Output of a DFT surrogate for known or invented materials (not calculations):

Crystal  Space group  Theory  Effective mass of electrons [m_e]
K3YRh2Te6  C2/m  ML-r2SCAN+rVV10  0.5
N12H28O4P2PtS4  P-1  ML-r2SCAN+rVV10  2.5
MgIn2SiN4  I-42m  ML-HSE06 with spin-orbit coupling where it matters, over all directions  0.24
Ra2GaTaO6  R-3m  ML-DFT-r2SCAN  1.1
CaAl2Ge2O8  P-1  ML-r2SCAN+rVV10  0.5
Co3ZrO5  Pca2_1  ML-r2SCAN+U  6
NaPuAsPO8  I-4  ML-DFT-r2SCAN  15
MgZn3SiHg2Se8  P-1  ML-r2SCAN+rVV10  0.16
V2Pt3Se8  Pbam  ML-DFT-r2SCAN  0.8
C5H7N9  Pc  ML-DFT-r2SCAN  8
Tb(SeO3)I  Pnma  ML-r2SCAN+rVV10  3
Na3SiNp2S6  C2/m  ML-DFT-r2SCAN  7
PbHfTiSnO6  R3m  ML-HSE06 with spin-orbit coupling where it matters, over all directions  2.0
Ba3NpF10  Cmcm  ML-r2SCAN+U+rVV10  37
CAl(SeO4)2  C2/m  ML-r2SCAN+U  6
(NH4)2KInF6  Fm-3m  ML-DFT-r2SCAN  0.6
C8H11N3O6S  P-1  ML-r2SCAN+rVV10  9
Bi2MnS4  Fd-3m  ML-DFT-r2SCAN  0.5
MnScInSe3  P21/m  ML-r2SCAN+rVV10  1.4
K3Y3PaS8  R-3m  ML-r2SCAN+rVV10  0.9
RaNa6BeF10  I4/mcm  ML-DFT-r2SCAN  0.5
Rb3Cd2Br2F5  I4/mmm  ML-DFT-r2SCAN  0.5
H12S2Br3N16Cl3F2  R3  ML-r2SCAN+rVV10  4
ErP5O14  C2/c  ML-DFT-r2SCAN  0.5